# Surrogate-model predictions for real and hypothetical materials (not calculations)

At the ML-r2SCAN+rVV10 with HSE06 band edges level, Mn_Ca in SrCaSe₂ (P4/nmm, no. 129) (in the growth limit that most favours this defect) (remark: further charges may be stable) shows a formation energy with Fermi level in mid gap of 0.42 eV.

According to ML-r2SCAN+rVV10 with HSE06 band edges, B on Ge's site in GeSe2 (P21/c) (in the growth that favours it most) (remark: further charges may be stable) has a formation energy with Fermi level in mid gap of 0.56 eV.

According to ML-r2SCAN with HSE06 band edges, Co_Ga in Ag₂CdZn₃Ga₂S₈ (P1, no. 1) (in the growth limit that most favours this defect) (remark: further charges may be stable) has a formation energy with Fermi level in mid gap of 0.45 eV.

According to an ML model of the study of a defect (r2SCAN+rVV10, against HSE06's band edges), Niᵢ in PbS₃ (P2₁/m, no. 11) (remark: further charges may be stable) has a defect's formation energy in mid-gap, under the growth that favours it of 0.94 eV.